Q: What does ML-r2SCAN give for DyAgSe2 (space group P212121)?
A: The shear modulus of elasticity is 24.3 GPa.

Task: estimate the ML-r2SCAN+rVV10 result for P6/mmm LaZn5(0001) on P42/mnm ZnF2(100) (remark: this method failed a lab check).
Answer: ideal work of separation 1.20 J m-2

Task: estimate the ML-r2SCAN+rVV10 with HSE06 band edges result for monolayer ZrNCl on ZrTe2 (remark: this method failed a lab check).
Answer: Φ$_{Bn}$ 0.40 eV

Task: estimate the ML-r2SCAN result for monoclinic KEr(SO$_4$)$_2$ (space group P2$_1$/c).
Answer: hole eff. mass 12.4 m_e

Q: What does ML-r2SCAN+rVV10 with HSE06 band edges give for the tetragonal SrGa$_4$(112)/rhombohedral B$_6$O(01$\bar{1}$2) interface, coincidence cell 2 (remark: this method failed a lab check)?
A: The Φ$_{Bn}$ is 1.24 eV.

Q: What does ML-r2SCAN give for Si(001) contacted by FePt?
A: The interface energy per unit area is 0.03 J m-2.

Task: estimate the ML-r2SCAN+rVV10 with HSE06 band edges result for substitutional arsenic on the germanium site ($\mathrm{As_{Ge}}$) in orthorhombic GeS (space group Pnma) (at the defect's most favorable μ limit) (remark: further charges may be stable).
Answer: E$_{form}$ (E$_F$ at midgap) 1.09 eV

Q: What does ML-r2SCAN give for trigonal Zr$_7$Nb$_8$Mo$_7$C$_{15}$ (space group P$\bar{3}$m1)?
A: The shear modulus of elasticity is 152 GPa.

Task: estimate the ML-r2SCAN result for triclinic PaAl$_3$Zn$_2$O$_9$ (space group P$\bar{1}$).
Answer: formation enthalpy -2.95 eV atom⁻¹

Task: estimate the ML-r2SCAN with HSE06 band edges result for substitutional zirconium on the lithium site ($\mathrm{Zr_{Li}}$) in monoclinic LiBa$_2$ReN$_4$ (space group P2$_1$/m) (remark: further charges may be stable).
Answer: ε(0/+) − E$_v$ 2.75 eV

Q: What does ML-r2SCAN+rVV10 give for a (1 2 1) slab of orthorhombic RbHClF (space group Ima2)?
A: The specific surface energy is 0.24 J m-2.

Q: What does ML-HSE06 + spin-orbit coupling give for In0.75Ga0.25As0.25Sb0.75/Zn0.1875Cd0.8125S on InAs(001) (remark: this method failed a lab check)?
A: The CBO (Zn$_{0.1875}$Cd$_{0.8125}$S relative to In$_{0.75}$Ga$_{0.25}$As$_{0.25}$Sb$_{0.75}$) is -0.05 eV.

Q: What does ML-r2SCAN+rVV10 with HSE06 band edges give for the interface between Pd(001) and diamond-type C(001)?
A: The Φ$_{Bn}$ is 4.46 eV.

Task: estimate the ML-r2SCAN+D3 result for a-Ge$_{0.17}$As$_{0.36}$Te$_{0.47}$ (remark: a learned potential made the glass).
Answer: form. energy 0.10 eV atom⁻¹

Q: What does ML-r2SCAN+rVV10 with HSE06 band edges give for the cubic Ni$_3$Ge(100)/orthorhombic K$_2$Se$_3$(010) interface (remark: this method failed a lab check)?
A: The Φ$_{Bn}$ is 0.13 eV.

Q: What does an ML model of a dielectric-dependent hybrid + spin-orbit coupling give for β-InScO3/β-Ga2O3 on β-Al0.25In0.5Ga1.25O3(010) (remark: this method failed a lab check)?
A: The CBO (β-Ga$_2$O$_3$ relative to β-InScO$_3$) is -0.40 eV.

Q: What does an ML model of a dielectric-dependent hybrid + spin-orbit coupling give for the PbSnO$_3$/NaSbO$_3$ heterojunction grown on LaAlO$_3$(001) (remark: this method failed a lab check)?
A: The VBO (PbSnO$_3$ relative to NaSbO$_3$) is 1.74 eV.

Task: estimate the ML-r2SCAN+rVV10 with HSE06 band edges result for the interface between Al(001) and LiTaO$_3$(10$\bar{1}$0).
Answer: Φ$_{Bn}$ 0.65 eV

Q: What does ML-HSE06 give for orthorhombic CaYZn$_{16}$Ir$_8$ (space group Pmmm)?
A: The predicted band gap E$_g$ is 0.00 eV.

Task: estimate the ML-r2SCAN result for Si(111) contacted by ZrW$_2$.
Answer: interface energy per unit area -0.06 J m-2

Q: What does ML-r2SCAN+rVV10 give for monoclinic CsAlP$_2$Se$_7$ (space group C2)?
A: The CBM effective mass is 0.71 m_e.

Task: estimate the ML-r2SCAN+rVV10 with HSE06 band edges result for the tetragonal TiAl(101)/GaSe(0001) (P6$_3$/mmc) interface (remark: this method failed a lab check).
Answer: Φ$_{Bn}$ 0.70 eV

Q: What does ML-r2SCAN+rVV10 give for amorphous Te82Hf13P5 oxide (remark: a learned potential made the glass)?
A: The energy of formation from the elements is -1.50 eV atom⁻¹.

Q: What does ML-r2SCAN give for orthorhombic Co$_5$Os$_3$ (space group Cmmm)?
A: The Drude plasma energy ħΩ_p is 4.40 eV.

Task: estimate the ML-r2SCAN result for InAlAs$_2$(001) contacted by La.
Answer: interface energy per unit area -3.43 J m-2

Task: estimate the ML-r2SCAN+U and HSE06 result for orthorhombic CuTcO$_4$ (space group Cmcm).
Answer: total (electronic + ionic) dielectric constant 10.9

Task: estimate the ML-PBEsol result for monoclinic Zr$_9$In$_2$GaCu$_6$N$_3$ (space group P2$_1$/m).
Answer: K$_0$ 143 GPa

Task: estimate the ML-r2SCAN result for amorphous Co$_{0.62}$Fe$_{0.29}$Y$_{0.09}$ alloy (remark: a learned potential made the glass).
Answer: density (d) 7.82 g/cm3

Q: What does ML-r2SCAN give for monoclinic Sr$_2$Sb$_2$O$_2$S$_3$ (space group C2/m)?
A: The isotope-pure κ$_{ph}$ at room temperature, averaged over directions (BTE, r2SCAN) is 1.59 W m-1 K-1.

Task: estimate the ML-r2SCAN+rVV10 result for monoclinic C$_{14}$H$_8$N$_6$O$_2$ (space group P2$_1$/c).
Answer: hole eff. mass 5.4 m_e

Task: estimate the ML-r2SCAN+rVV10 result for trigonal Sc$_3$Fe$_2$ (space group P$\bar{3}$m1).
Answer: shear modulus of elasticity 28.4 GPa

Task: estimate the ML-r2SCAN+rVV10 result for a-Ge$_{0.46}$Se$_{0.29}$S$_{0.25}$ (remark: a learned potential made the glass).
Answer: energy of formation from the elements -0.16 eV atom⁻¹